Machine-learning estimates, not calculations

Compound  Theory  Remark  Work per unit area to separate the interface into two free surfaces [J/m²]
film of CaTi2O4 (001) on BeSe (110)  surrogate r2SCAN+rVV10  this method failed a lab check: work of separation  0.89
film of Cu2MgSiS4 (010) on SrMg2N2 (0001)  surrogate r2SCAN+rVV10  -  1.01
film of TaO2 (100) on NaCl (100)  surrogate r2SCAN+rVV10  this method failed a lab check: work of separation  0.36
film of Th (100) on ZrRu (100)  surrogate r2SCAN+rVV10  -  4.47
film of Ti2GaN (0001) on KBr (100)  surrogate r2SCAN+rVV10  this method failed a lab check: work of separation  0.49
Pm-3m ScAl3(110) on Fm-3m Pd(111)  surrogate r2SCAN+rVV10  -  4.34
film of HoHg (111) on MoSi2 (110)  surrogate r2SCAN+rVV10  -  2.76
film of Ag (100) on NdNbO4 (010)  surrogate r2SCAN+rVV10  this method failed a lab check: work of separation  0.61
film of Au (110) on AlSb (110)  surrogate r2SCAN+rVV10  this method failed a lab check: work of separation  1.62
film of BeO (10-10) on Ba2TiSi2O8 (100)  surrogate r2SCAN+rVV10  -  1.08
film of Nb2Se (100) on rhombohedral InSe (0001)  surrogate r2SCAN+rVV10  this method failed a lab check: work of separation  0.77
film of Nb3Al2C (110) on Na (110)  surrogate r2SCAN+rVV10  -  1.37